Surrogate-model predictions

compound & theory & remark & work of separation per unit area [J/m2] \\
\hline
Ca$_{3}$BiN(100)/GeAsSe(001) junction & ML-predicted r²SCAN+rVV10 & - & 0.86 \\
PrHg(110)/TiW(110) [bcc (110)] junction & ML-predicted r²SCAN+rVV10 & - & 2.58 \\
Fd-3m MgSc2S4(100) on I4/mmm BaO2(001) & ML-predicted r²SCAN+rVV10 & - & 0.6 \\
Ni$_{2}$Ge(001)/Fe$_{4}$N(100) junction & ML-predicted r²SCAN+rVV10 & - & 4.37 \\
P6/mmm La10Si8O3(10-10) on P21/c MoO2(100) & ML-predicted r²SCAN+rVV10 & - & 1.91 \\
Ac(111)/VRh$_{3}$(111) junction & ML-predicted r²SCAN+rVV10 & - & 3.33 \\
ZrMo$_{2}$(100)/Pd(110) junction & ML-predicted r²SCAN+rVV10 & - & 5.38 \\
FeAl$_{6}$(001)/Li$_{2}$CeP$_{2}$(0001) junction & ML-predicted r²SCAN+rVV10 & this method failed a lab check: work of separation & 1.16 \\
NiAs(10$\bar{1}$1)/TaAs(101) junction & ML-predicted r²SCAN+rVV10 & - & 3.46 \\
Ta$_{2}$C(0001)/ZrS(001) junction & ML-predicted r²SCAN+rVV10 & - & 2.52 \\
PrPt$_{2}$(111)/TiN(100) junction & ML-predicted r²SCAN+rVV10 & - & 1.85 \\
MgAg(100)/HfSiS(001) junction & ML-predicted r²SCAN+rVV10 & - & 0.95 \\
film of cubic CoAl(111) on cubic Tl2PtCl6(111) & ML-predicted r²SCAN+rVV10 & this method failed a lab check: work of separation & 1.49 \\
Pd(100)/cubic C(110) junction & ML-predicted r²SCAN+rVV10 & this method failed a lab check: work of separation & 4.25 \\
Pnma LaYO3(100) on F-43m ZnTe(110) & ML-predicted r²SCAN+rVV10 & - & 1.17 \\
NbC(100)/SrRuO$_{3}$(010) junction & ML-predicted r²SCAN+rVV10 & - & 2.08 \\